ordered Zn0.8Hg0.2Se (I-4m2), Se antisite on the Zn site (Se_{Zn}); ML-DFT-HSE06 (remark: further charges may be stable); transition level above valence band (+1/0) 0.41 eV
SrCd2Sb2 (P-3m1), Cu-on-Sr substitution (Cu_{Sr}); ML-DFT-HSE06 (remark: further charges may be stable); transition level above valence band (+1/0) 0.01 eV